At the ML-r2SCAN+rVV10 level, amorphous Al75Sr22Si3 oxide (remark: a learned potential made the glass) shows a density of 3.35 g/cm³.

At the ML-r2SCAN+rVV10 level, amorphous Ti59Bi18Mo13Al10 oxide (remark: a learned potential made the glass) shows a density of 5.20 g/cm³.

At the ML-r2SCAN+rVV10 level, amorphous Fe91Y9 oxide (remark: a learned potential made the glass) shows a density of 5.25 g/cm³.

At the ML-r2SCAN+rVV10 level, amorphous Sb45Te9S22Se24 (remark: a learned potential made the glass) shows a density of 5.04 g/cm³.

At the ML-r2SCAN+rVV10 level, amorphous (ZrO2)0.872(La2O3)0.064(HfO2)0.064 (remark: a learned potential made the glass) shows a density of 5.85 g/cm³.

According to ML-r2SCAN+rVV10, amorphous Al54Ge42Zn4 oxide (remark: a learned potential made the glass) has a density of 3.87 g/cm³.

At the ML-r2SCAN+rVV10 level, amorphous Ge10Sb18Te13Se59 (remark: a learned potential made the glass) shows a density of 4.90 g/cm³.

According to ML-r2SCAN+rVV10, amorphous (Ga2O3)0.56(In2O3)0.44 (remark: a learned potential made the glass) has a density of 6.04 g/cm³.